Every entry in this file is a machine-learned estimate of what the listed functional would return, not a calculated or measured result. Some random noise has been added.

Question: For substitutional Bi on the Si site as a nearest neighbour of an empty Si lattice site in SiC (P63mc) (remark: all defects neutral), what is the pairwise binding energy in ML-predicted HSE06? Answer: about 2.6 eV.
Question: For Si at a site normally held by P and an extra Pt atom between lattice sites in adjacent positions in the InP (F-43m) lattice, what is the association energy (energy released on pairing, with all species neutral) in ML-predicted HSE06? Answer: about 1.2 eV.
In the case of a pair of adjacent defects in monolayer WS2 comprising an empty W lattice site and La occupying one W site (remark: all defects neutral), the pair binding energy from ML-predicted HSE06 is 1.09 eV.
What does ML-predicted HSE06 give for the pair binding energy of the first-neighbour pair formed by the Sc_Mo substitutional defect and an adsorbed Ni atom in monolayer MoS2 (remark: all defects neutral)? about 2.5 eV.
ML-predicted HSE06 predicts the pair binding energy for the product of one Sc atom in an interstitial position falling into an empty O lattice site in rhombohedral LaAlO3 (remark: all defects neutral) to be about 1.6 eV.
As for θ-Al2O3 containing the Nb_Al substitutional defect and a single Ag atom replacing Al as nearest neighbours (remark: all defects neutral), the defect-defect binding energy with ML-predicted HSE06 comes out at 5.55 eV.
Within ML-predicted HSE06, the pair stabilization energy (energy saved by combining two neutral defects into a neutral complex) for the first-neighbour pair formed by a vacant Ga site and Cu on the Ga sublattice in GaAs comes to 0.3 eV.
For the first-neighbour pair formed by interstitial vanadium and a single Ge atom replacing In in In2O3 (remark: all defects neutral), we find the ML-predicted HSE06 pairwise binding energy to be 0.26 eV.
Result for the 1NN complex of one Li atom in place of a host Zn atom with interstitial Cl in ZnTe, ML-predicted HSE06 level, association energy (energy released on pairing, with all species neutral): about 1.4 eV.
The complex binding energy (sum of the two neutral formation energies minus that of the neutral pair) obtained with ML-predicted HSE06 for the C-on-O substitution and an interstitial Cr atom on neighbouring sites in monoclinic ZrO2 is 5.12 eV.
Property: binding energy (neutral pair relative to its separate neutral parts, positive if bound); system: a single Ti atom replacing Si and interstitial F on neighbouring sites in 4H-SiC; ML-predicted HSE06 value: 1.5 eV.
For Ca substituting for Si immediately neighbouring P on the Si sublattice in zircon, ZrSiO4, the ML-predicted HSE06 neutral binding energy (referenced to the two isolated neutral defects, positive if pairing is favoured) is 5.6 eV.
Estimated neutral-state binding energy for one S atom in place of a host N atom directly beside Te on the N sublattice in wurtzite GaN (ML-predicted HSE06): 0.3 eV.
The value we adopt for the ML-predicted HSE06 pair dissociation energy (energy needed to split the neutral pair into isolated neutral defects) of a single Zn atom replacing Zr and Fe on the Hf sublattice side by side in Hf0.5Zr0.5O2 in hafnia's polar orthorhombic form, with Hf and Zr in alternate (001) planes is about 0.6 eV.
